Estimated by a model fitted to DFT

P4/mmm FePt(100) on Pm-3m PrHg(110) by surrogate r2SCAN+rVV10 => work of separation 3.57 J/m²
LaPd3(100) (Pm-3m)/TaP(001) (I41md) junction by surrogate r2SCAN+rVV10 => work of separation 4.38 J/m²
Al(111) on a WC-terminated W2C(110) substrate by surrogate r2SCAN+rVV10 (remark: this method has passed no lab check, and failed one on pairs that react) => work of separation 3.42 J/m²
P6/mmm MgB2(10-10) on P4/mmm MnPt(110) by surrogate r2SCAN+rVV10 => work of separation 3.66 J/m²
Co2AlSi2(0001) (P-3m1)/Al4CO4(110) (Cmc21) junction by surrogate r2SCAN+rVV10 (remark: this method failed a lab check: work of separation) => work of separation 1.01 J/m²
Fm-3m ThN(100) on Fm-3m NaI(100) by surrogate r2SCAN+rVV10 (remark: this method failed a lab check: work of separation) => work of separation 0.43 J/m²
MnPd(101) (P4/mmm)/La2O2Se(0001) (P-3m1) junction by surrogate r2SCAN+rVV10 (remark: this method failed a lab check: work of separation) => work of separation 1.31 J/m²
Zr2Ni(101) (I4/mcm)/Y2C(10-14) (R-3m) junction by surrogate r2SCAN+rVV10 => work of separation 2.26 J/m²
CaSO4(010) (Cmcm)/ZnO2H2(001) (P212121) junction by surrogate r2SCAN+rVV10 => work of separation 0.97 J/m²
Si3N4(10-10) (P31c)/Ga2Se3(010) (Cc) junction by surrogate r2SCAN+rVV10 => work of separation 1.62 J/m²
ZnAs(010) (Pbca)/SrO(100) (Fm-3m) junction by surrogate r2SCAN+rVV10 => work of separation 0.68 J/m²
MgMoN2(0001) (P63/mmc)/Li2O(111) (Fm-3m) junction by surrogate r2SCAN+rVV10 => work of separation 2.75 J/m²
Ru(0001) (P63/mmc)/K2SnCl6(111) (Fm-3m) junction by surrogate r2SCAN+rVV10 (remark: this method failed a lab check: work of separation) => work of separation 0.93 J/m²
K(110) on a zinc blende-type BN(110) substrate by surrogate r2SCAN+rVV10 (remark: this method failed its lab check) => work of separation 0.91 J/m²
Mo2C(111) (Pbcn)/CdO(100) (Fm-3m) junction by surrogate r2SCAN+rVV10 (remark: this method failed a lab check: work of separation) => work of separation 2.46 J/m²
ZnS(110) (F-43m)/NdAlO3(11-20) (R-3c) junction by surrogate r2SCAN+rVV10 => work of separation 0.85 J/m²